Surrogate-model predictions for real and hypothetical materials (not simulated directly):

Formula  Symmetry  Case  Method  Result
MgTiS₂  P6₃/mmc, #194  -  ML-r2SCAN meta-GGA  electronic permittivity by r2SCAN 13
BeCo₂Al₆O₁₂(01-12) surface  P-3m1, #164  from the bulk band edges  ML-HSE06 hybrid DFT  ionization potential 6.4 eV